These calculated values have been blurred a little, so none is exact.

Estimated binding energy (positive if they attract) (between neutral defects) for a Be–Mg defect pair (Be_B–Mg_B) in h-BN (remark: Be_B–Mg_B(0) has rearranged away from the named sites) (approximate HSE06): about 2.3 eV.
With approximate HSE06, the binding energy (positive if they attract) (between neutral defects) for an Ag–P defect pair (Ag_Cd–P_Te) in zinc blende CdTe (remark: the host may rearrange around Ag_Cd–P_Te(0)) is about 0.17 eV.
Evaluating the binding energy (positive if they attract) (between neutral defects) for an Au–Li defect pair (Au_Si–Li_i) in diamond cubic Si (Fd-3m) with approximate HSE06 gives 0.98 eV.
For an Y–H defect pair (Y_Al–H_i) in α-Al2O3, the binding energy (positive if they attract) (between neutral defects) at the approximate HSE06 level of theory is about -0.7 eV.
For an In-vacancy complex (In_Si–Vac_Si) in diamond cubic Si (Fd-3m), the binding energy (positive if they attract) (between neutral defects) expected from approximate HSE06 is 2.85 eV.
Approximate HSE06 puts the binding energy (positive if they attract) (between neutral defects) for a Mn–Ga defect pair (Mn_Ga–Ga_i) in wurtzite GaN (P63mc) (remark: Mn_Ga–Ga_i(+1) has rearranged away from the named sites) at 3.36 eV.
For an Al–Bi defect pair (Al_Ge–Bi_Ge) in α-Ge, we find the approximate HSE06 binding energy (positive if they attract) (between neutral defects) to be about 1.0 eV.
Evaluating the binding energy (positive if they attract) (between neutral defects) for a Cd–H defect pair (Cd_In–H_i) in zinc blende InP with approximate HSE06 gives about 2.16 eV.
For the binding energy (positive if they attract) (between neutral defects) for an Al–H defect pair (Al_Hf–H_i) in ordered Hf0.5Zr0.5O2 (Pc, ordered alloy), the approximate HSE06 value is about 5.33 eV.
In the case of a S–Cl defect pair (S_Si–Cl_i) in diamond cubic Si, the binding energy (positive if they attract) (between neutral defects) from approximate HSE06 is 2.1 eV.
As for a Ti–Y defect pair (Ti_Al–Y_Al) in corundum (Al2O3), the binding energy (positive if they attract) (between neutral defects) with approximate HSE06 comes out at about 0.4 eV.
What does approximate HSE06 give for the binding energy (positive if they attract) (between neutral defects) of a F–Nb defect pair (F_O–Nb_Ti) in tetragonal SrTiO3 (I4/mcm) (remark: sensitive to the host's soft mode; the perfect host can distort, which the reference lacks)? -0.47 eV.
Checked the approximate HSE06 binding energy (positive if they attract) (between neutral defects) for a C–Sb defect pair (C_Si–Sb_Si) in zinc blende Si0.5Ge0.5 (ordered alloy) (remark: C_Si–Sb_Si(+1) can rearrange into a lower defect; C_Si(0) can rearrange into a lower defect) and got about -0.04 eV.
Within the approximate HSE06 approximation, the binding energy (positive if they attract) (between neutral defects) for a Si–N defect pair (Si_Hf–N_i) in monoclinic HfO2 (P21/c) (remark: N_i can rearrange into a lower defect) takes the value 1.4 eV.
The table lists the approximate HSE06 binding energy (positive if they attract) (between neutral defects) for Ga on In's site next to Ti on In's site in bixbyite In2O3 (Ia-3) as 0.12 eV.
The entry for a C–Zr defect pair (C_N–Zr_Al) in wurtzite AlN (P63mc) records the approximate HSE06 binding energy (positive if they attract) (between neutral defects) as 3.40 eV.
